Crystal & Space group & System & Theory & Remark & Result \\
\hline
U$_4$Te$_3$SeO$_{24}$(101) slab & P2$_1$/c, no. 14 & - & ML-r²SCAN+rVV10 & - & surface energy 0.67 J/m^2 \\
Li$_3$Cr$_3$SiSn$_2$S$_{12}$ & Pm, no. 6 & - & ML-r2SCAN meta-GGA & - & hole eff. mass 2.31 m_0 \\
AgNO$_3$ & P4$_3$32, no. 212 & O vacancy (V$_{O}$), in the growth limit that most favours this defect & ML-r²SCAN with HSE06 band edges & further charges may be stable & formation energy with the Fermi level at midgap 1.11 eV \\
AlAsP (P content 18.75%)/In$_{0.9375}$Ga$_{0.0625}$As$_{0.25}$P$_{0.75}$ heterojunction grown on In$_{0.0625}$Al$_{0.9375}$As(001) & - & - & ML-HSE06+SOC & this method failed a lab check & hole barrier from AlAs$_{0.8125}$P$_{0.1875}$ into In$_{0.9375}$Ga$_{0.0625}$As$_{0.25}$P$_{0.75}$ -0.42 eV \\
Tl$_4$La$_3$CeS$_8$ (thallium lanthanum cerium sulfide) & I$\bar{4}$m2, no. 119 & - & ML-r²SCAN+rVV10 & - & electron effective mass m* 6.0 m_0 \\
Cs$_2$Ag$_2$BeAs$_2$ (cesium silver beryllium arsenide) & C2/m, no. 12 & As-on-Be antisite defect (As$_{Be}$) & ML-r²SCAN+rVV10 with HSE06 band edges & further charges may be stable & (0/-) acceptor level above the valence band 1.08 eV \\
a-SiAsSb (atomic ratio Si:As:Sb = 45:50:5) & - & - & ML-r²SCAN+D3 & a learned potential made the glass & formation energy per atom -0.19 eV/atom \\
In$_{0.25}$Al$_{0.0625}$Ga$_{0.6875}$N/AlGaN (Al content 56.25%) heterojunction grown on In$_{0.0625}$Al$_{0.9375}$N(0001) & - & - & ML-HSE06+SOC & this method failed a lab check & electron barrier from In$_{0.25}$Al$_{0.0625}$Ga$_{0.6875}$N into Al$_{0.5625}$Ga$_{0.4375}$N 1.33 eV \\
Ti$_3$Ge$_3$N$_4$O$_6$ & Pm, no. 6 & - & ML-r2SCAN meta-GGA & - & static relative permittivity 22.0 \\
amorphous SiO$_2$/HfO$_2$ stack with an oxide layer whose cations are 75% gadolinium and 25% beryllium & - & - & ML-r2SCAN meta-GGA & a learned potential made the glass; this method failed a lab check; the HfO2 is largely crystalline & threshold-voltage change (ΔV$_{TH}$) -0.352 V \\
ZnCdSe (Zn content 43.75%)/Cd$_{0.25}$Mg$_{0.75}$S$_{0.625}$Se$_{0.375}$ heterojunction grown on GaAs(001) & - & - & ML-HSE06+SOC & this method failed a lab check & electron barrier from Zn$_{0.4375}$Cd$_{0.5625}$Se into Cd$_{0.25}$Mg$_{0.75}$S$_{0.625}$Se$_{0.375}$ 0.64 eV \\
Ta in Al at 500 K & - & - & ML-r2SCAN meta-GGA & - & grain boundary segregation free energy -0.32 eV \\
Ge(110) contacted by YIn$_3$ & - & - & ML-r²SCAN with HSE06 band edges & this method failed a lab check & n-SBH 0.50 eV \\
TlY3S5 & Pnma & - & ML-HSE06 hybrid DFT & - & estimated E$_{gap}$ 2.71 eV \\
SrI$_2$ (strontium iodide) & Fm$\bar{3}$m, no. 225 & - & ML-HSE06 hybrid DFT & - & ion-clamped dielectric constant 3.63 \\
LiSrCrF$_6$ (lithium strontium chromium fluoride) & P312, no. 149 & - & ML-r²SCAN+U & - & hole eff. mass 39 m_0 \\
C7H13Br3OTe & P-1 & - & ML-r²SCAN+rVV10 & - & E$_{form}$ -0.23 eV/atom \\
monoclinic Tm$_2$O$_3$ & - & - & ML-r2SCAN meta-GGA & - & static relative permittivity 19.6 \\
SmRhB$_2$O$_6$ & P$\bar{1}$, no. 2 & - & ML-HSE06 hybrid DFT & 4f levels left out & estimated E$_{gap}$ 3.50 eV \\
Ba$_3$Ni$_2$Sb$_3$ (barium nickel antimonide) & Cmcm, no. 63 & - & ML-r²SCAN+rVV10 & - & plasma frequency 1.92 eV \\
MgRh on AlGaN2(000-1) & - & - & ML-r²SCAN with HSE06 band edges & this method failed a lab check & n-SBH 2.38 eV \\
InSn2I5 & Cmcm & (011) surface & ML-r2SCAN meta-GGA & - & VBM depth below vacuum 5.75 eV \\
CoMn$_2$BiO$_4$ (cobalt manganese bismuth oxide) & Cm, no. 8 & at a temperature of 300 K & ML-r²SCAN+U & - & κ$_{lat}$ without phonon-isotope scattering 2.82 W/m·K \\
Ca4S3 & Pm-3m & - & ML-r2SCAN meta-GGA & - & ρ(300 K) 38.6 μΩ-cm \\
Li2Pb2Se3 & C2/m & (20-1) surface & ML-r2SCAN meta-GGA & - & surface energy 0.22 J/m^2 \\
ScMgPtZn intermetallic & F$\bar{4}$3m, no. 216 & (110) facet & ML-r2SCAN meta-GGA & - & work function 3.86 eV \\
amorphous La50Ti34Zr16 oxide & - & - & ML-r2SCAN meta-GGA & a learned potential made the glass & static k value 24.4 \\
HfMn intermetallic & C2/m, no. 12 & neutral Mn vacancy (V$_{Mn}$), Mn-rich growth conditions & ML-r2SCAN meta-GGA & - & formation energy E$_f$ 1.88 eV \\
a-Ti$_{31.1}$Hf$_{2.5}$Ba$_{1.8}$O$_{56.3}$N$_{8.4}$ & - & - & ML-r²SCAN+rVV10 & a learned potential made the glass & formation energy per atom -3.12 eV/atom \\
CaMg$_7$Ag$_{16}$Ge$_8$O$_{32}$ & C2/c, no. 15 & - & ML-r2SCAN meta-GGA & - & E$_{form}$ -1.52 eV/atom \\
Ba$_3$Sr$_3$Ca$_2$F$_{16}$ (barium strontium calcium fluoride) & P$\bar{4}$2m, no. 111 & Sr interstitial (Sr$_{i}$), in the growth limit that most favours this defect & ML-r²SCAN with HSE06 band edges & further charges may be stable & formation energy with the Fermi level at midgap -2.21 eV \\
Rh7Mg & Fm-3m & - & ML-r2SCAN meta-GGA & - & estimated E$_{gap}$ 0.00 eV \\